Estimates, from a fitted model

ML-estimated bandgap [electron volts]
Ti0.8Si0.2Ni2O4 | 2.9
KBa0.02Sr0.98B3H12 | 7.0
Ba3Cu4BiS6O | 1.2
Fe4Sm2(S2O7)3 | 3.2
PI3Cl8 | 2.2
BaCuP0.06N1.94O7 | 3.1
K3AlP2O8 | 7.3
Ba2Li2Hg2S5 | 2.5
Hf0.6Ti0.4Se2 | 0.39
I41/a PrNb0.8Ta0.2O4 | 4.4
FeCoO3 | 1.5
Ge0.86Pb0.14Se | 0.9
TlTaSe3 | 0.43
Cmcm RbTmHgSe3 | 2.4
cubic K2SnI6 | 1.5
ZnAsTe | 1.0